Machine-learning estimates, not calculations

Compound & Method & Remark & Interfacial work of separation [J m⁻²] \\
\hline
P63/mmc Ti2AlN(0001) on P-3m1 CaCd2As2(0001) & surrogate r2SCAN+rVV10 & this method failed a lab check: work of separation & 2.58 \\
hexagonal AlB$_2$(0001)/β-Mo$_2$N(001) & surrogate r2SCAN+rVV10 & - & 3.36 \\
tetragonal AgYTe$_2$(101)/orthorhombic Gd$_3$GaO$_6$(110) & surrogate r2SCAN+rVV10 & - & 0.62 \\
rhombohedral Ni$_3$S$_2$(10-11)/orthorhombic BaZnF$_4$(010) & surrogate r2SCAN+rVV10 & this method failed a lab check: work of separation & 0.38 \\
hexagonal MnAs(10-10)/orthorhombic AlTaO$_4$(010) & surrogate r2SCAN+rVV10 & this method failed a lab check: work of separation & 0.44 \\
I41md NbAs(101) on R-3m KErS2(0001) & surrogate r2SCAN+rVV10 & this method failed a lab check: work of separation & 0.32 \\
NaCl-type ThGe(100)/bcc Li(110) & surrogate r2SCAN+rVV10 & - & 1.37 \\
cubic HfN(100)/tetragonal FePd(101) & surrogate r2SCAN+rVV10 & - & 2.62 \\
Zn(0001)–Pd$_2$Si(11−21) (Fe2P type) interface & surrogate r2SCAN+rVV10 & this method has passed no lab check, and failed one on pairs that react & 1.97 \\
Ta(110)–V$_2$C(111) (ζ-Fe2N type) interface & surrogate r2SCAN+rVV10 & this method has passed no lab check, and failed one on pairs that react & 4.5 \\
cubic InP(110)/pyrite-type PtAs$_2$(100) & surrogate r2SCAN+rVV10 & - & 1.45 \\
tetragonal Zr$_9$S$_2$(001)/bcc Ta(110) & surrogate r2SCAN+rVV10 & - & 3.97 \\